Neural-network predictions for real and hypothetical materials (not simulated directly).

When Sc4Au3Ga in R-3m is calculated with ML-r²SCAN, quasi-harmonic to first order, the mean linear thermal expansion at 300 K by r2SCAN is 14.0 10⁻⁶/K.

When magnesium ditantalate in Pbcn, no. 60 is calculated with ML-DFT-r2SCAN, the mean linear thermal expansion at 300 K is 5.7 ppm/K.

We ran ML-r²SCAN+rVV10, quasi-harmonic to first order on HoCuS2 in Pnma, no. 62 and found that its mean linear thermal expansion at 300 K by r2SCAN is 10.6 10⁻⁶/K.

We ran ML-r²SCAN, quasi-harmonic to first order on ScZr4N5 in P4mm, no. 99 and found that its mean linear thermal expansion at 300 K by r2SCAN is 6.9 10⁻⁶/K.

We ran ML-DFT-r2SCAN on Tb(SO4)(OH) in P21/c, no. 14 and found that its mean linear thermal expansion at 300 K is 10.5 ppm/K.

We ran ML-DFT-r2SCAN on CdSn2As2 in I41/amd, no. 141 and found that its mean linear thermal expansion at 300 K is 6.3 ppm/K.

We ran ML-DFT-r2SCAN on Zr3In7Si2B in Cmcm, no. 63 and found that its mean linear thermal expansion at 300 K is 13.7 ppm/K.

We ran ML-r²SCAN, quasi-harmonic to first order on CoNiPd2 in P-1, no. 2 and found that its mean linear thermal expansion at 300 K by r2SCAN is 13.3 10⁻⁶/K.

We ran ML-r²SCAN, quasi-harmonic to first order on AlV28CoMo2 in I41/amd, no. 141 and found that its mean linear thermal expansion at 300 K by r2SCAN is 7.8 10⁻⁶/K.

We ran ML-r²SCAN, quasi-harmonic to first order on YTaO4 in P21/c and found that its mean linear thermal expansion at 300 K by r2SCAN is 5.2 10⁻⁶/K.

When Al4Zr3O12 in P4/nbm, no. 125 is calculated with ML-DFT-r2SCAN, the mean linear thermal expansion at 300 K is 5.5 ppm/K.

When Zn2PbS4 in I-42m is calculated with ML-r²SCAN+rVV10, quasi-harmonic to first order, the mean linear thermal expansion at 300 K by r2SCAN is 8.7 10⁻⁶/K.